# Estimates from a network trained on simulations for materials that may not exist (not first-principles results)

Compound, Space group, Theory, Result
Zr2MgAs4, P-4m2, ML-r2SCAN, interband ε2 at 5 eV 11
ScHfMnIr, F-43m, ML-r2SCAN, estimated band gap in the presence of spin-orbit coupling 0.0 eV
BaCsScSe3, Pnma, ML-r2SCAN + spin-orbit coupling, valence-band spin-splitting constant 0.000 eV Å
Sr2LuCuO6, P21/c, ML-r2SCAN+U, B/G 2.0
GdFeTeO6, P-31c, ML-r2SCAN shifted to the HSE06 gap, long-wavelength index of refraction 2.0
Rh7Ir2, P-3m1, ML-r2SCAN, atomization energy per atom with SOC 5.5 eV per atom
Hf5Ir6Ga, Immm, ML-r2SCAN, resistivity–mean free path product (ρλ) 17 ×10⁻¹⁶ Ω m²
SrPt2AlGa, I4/mmm, ML-r2SCAN, estimated band gap in the presence of spin-orbit coupling 0.0 eV